Values estimated by a neural network for known or invented materials (not calculations):

According to ML-r2SCAN with HSE06 band edges, a Be_Al center in Rh2O3(II)-type Al2O3 (defect formation energy minimized over growth conditions) (remark: further charges may be stable) has a ΔH_f (E_F = E_VBM + E_g/2) of 1.41 eV.

According to ML-r2SCAN+rVV10, LaHgCuTe3 (Cm, monoclinic) (remark: without LO-TO splitting) has a top zone-centre optical mode of 167 1/cm.

At the ML-r2SCAN level, RhCa2Si (I-4, tetragonal) shows a plasma frequency ω_p of 2.59 eV.

At the ML-r2SCAN level, Nb2Ti (I4/mmm, tetragonal) shows an estimated E_g of 0.00 eV.

According to ML-HSE06+SOC, In0.1875Al0.125Ga0.6875As/Al0.75Ga0.25As0.6875Sb0.3125 on a (001) GaAs substrate (remark: this method failed a lab check) has a band offset CBM(Al0.75Ga0.25As0.6875Sb0.3125) − CBM(In0.1875Al0.125Ga0.6875As) of 0.24 eV.

At the ML-HSE06+SOC level, Al0.875Ga0.125Sb/In0.1875Ga0.8125Sb on a (110) InP substrate (remark: this method failed a lab check) shows a band offset CBM(In0.1875Ga0.8125Sb) − CBM(Al0.875Ga0.125Sb) of -0.11 eV.

According to ML-r2SCAN+rVV10, monolayer WSSe (S side down) on Cu3Au(111) has a work of separation without relaxation of 0.72 J/m^2.

At the ML-r2SCAN with HSE06 band edges level, the interface between Gd5Si3 and ZnTe(001) (remark: this method failed a lab check; 4f levels left out) shows a barrier height Φ_Bn of 0.83 eV.